ML-r2SCAN gives cubic Ca₄Pt₇Ge₆ [No. 229] a predicted band gap of 0.00 eV.

ML-BEEF-vdW, on RPBE's structures gives the (1 1 0) orthorhombic Sr₂TiN₃ surface [No. 45] an adsorption energy of H by BEEF-vdW of -1.51 eV.

ML-r2SCAN predicts that RaZnP14 [Pnma] has a hole mass of 1.71 m_e.

ML-r2SCAN+rVV10 gives the (11-22) surface of CaAl5 [P6322] a surface energy of 1.00 J/m2.

ML-r2SCAN predicts that cubic La₂ON [No. 227] has an energy of formation of -2.36 eV/atom.

ML-r2SCAN+rVV10 gives PbF₂(110) covered by GeAsSe(001) (remark: this method failed a lab check) a work of separation of 0.25 J/m².

ML-r2SCAN with HSE06 band edges gives CoAl on F-terminated diamond(001) (remark: this method failed a lab check) an electron barrier of 1.32 eV.

ML-r2SCAN predicts that a-Si₀.₉₆Al₀.₀₄OxNy (N/(N+O) = 0.31) (remark: a learned potential made the glass) has a predicted gap with tail states of 3.81 eV.

ML-PBEsol+U gives tetragonal SrCrO₄ [No. 141] a static permittivity of 7.6.

ML-r2SCAN on a learned potential's paths gives vacancy-mediated tin self-diffusion in cubic Sn₃Pt [No. 221] (path: the easiest) a migration barrier of 0.40 eV.

ML-HSE06 + spin-orbit coupling predicts that the interface of In₀.₂₅Al₀.₁₂₅Ga₀.₆₂₅As with In₀.₅₆₂₅Ga₀.₄₃₇₅As₀.₃₁₂₅P₀.₆₈₇₅ on In₀.₁₂₅Ga₀.₈₇₅As(001) (remark: this method failed a lab check) has a hole barrier from the first layer into the second of 0.24 eV.

ML-r2SCAN predicts that monoclinic NaSc(BH₄)₄ [No. 14] has a hole mass of 5.2 m_e.

ML-r2SCAN predicts that tetragonal Na₅Li₂Co₂H₁₃ [No. 135] has an energy of formation of -0.32 eV/atom.

ML-HSE06 gives monoclinic Na₂NiRh₂S₆ [No. 12] a predicted band gap of 1.39 eV.

ML-r2SCAN predicts that Y6NiSn2 [P-62m] has a shear modulus of 32.5 GPa.

ML-r2SCAN+D3 predicts that a-As₁₉Ge₁₄S₆₀Si₇ (remark: a learned potential made the glass) has a formation energy of -0.26 eV/atom.